- BaLa2Ge2S8 (Cc): ML-r2SCAN and r2SCAN+rVV10 εs 14.0
- In3AgSnTe4Se3 (I-4): ML-HSE06 hybrid DFT high-frequency dielectric constant 8.1
- (10-1) MgSnAsP surface (Cc): ML-r2SCAN meta-GGA E_surf 0.77 J m⁻²
- Ba3Nb2O2(PO4)4 (P-1), interstitial hydrogen (H_i): ML-DD-RSH-CAM (remark: further charges may be stable) E(0/+) - E_VBM 4.71 eV
- Na10Ac2La3Y5S20 (P21): ML-r2SCAN+rVV10 r2SCAN-BTE orientationally averaged lattice thermal conductivity at 300 K in the isotopically pure limit 1.53 W/m·K
- hafnium titanium tin oxide Hf3TiSn4O12 (Pm): ML-r2SCANh high-frequency dielectric constant 5.23
- Ti3Co2Ir (P-3m1): ML-r2SCAN meta-GGA bulk modulus K 188 GPa
- (110) intermetallic MnPtCo2 surface (Fm-3m): ML-r2SCAN meta-GGA E_surf 2.08 J m⁻²
- glassy As29Ge10Te61: an ML model of a learned potential mass density (ρ) 5.31 g/cm3
- HfRh3/AlP (110) Schottky contact: ML-r2SCAN meta-GGA interface energy E_int 0.22 J m⁻²
- intermetallic Hf2FeGa3 (P63/mmc): ML-r2SCAN meta-GGA ħω_p 2.30 eV
- Sm(SO4)(OH) (P21/c): ML-r2SCAN meta-GGA effective mass of a hole (m*h) 6.2 m0
- B2As2O7F2 (P-1): ML-r2SCAN meta-GGA (remark: without LO-TO splitting) maximum zone-center phonon frequency (no LO-TO splitting) 1216 cm^-1
- Sr3Bi2O6 (I4/mmm), interstitial H: an ML model of the study of a defect (r2SCAN, against HSE06's band edges) (remark: further charges may be stable) defect formation energy E_f (EF at midgap, most favorable chemical potentials) 0.31 eV
- orthorhombic V3B4 (001)/cubic BaZrO3 (100): ML-r2SCAN+rVV10 with HSE06 band edges (remark: this method failed a lab check) Schottky barrier Φn 1.11 eV
- Rh2O2S (P-3m1): ML-r2SCAN meta-GGA effective mass of a hole (m*h) 1.37 m0